Properties predicted by machine learning for materials that may not exist

Calculations on Pr2Ti2O5S2 (space group No. 139) with ML-DFT-HSE06 (remark: 4f levels left out) yield an estimated bandgap energy of 1.92 eV. Calculations on Bi2Mo3O12 (space group No. 230) with ML-DFT-HSE06 yield an estimated bandgap energy of 4.20 eV. With ML-DFT-HSE06, we obtain for Ir3NiP2 (space group No. 26) an estimated bandgap energy of 0.00 eV. Calculations on Ba2NiPtW2 (space group No. 189) with ML-DFT-HSE06 yield an estimated bandgap energy of 0.00 eV.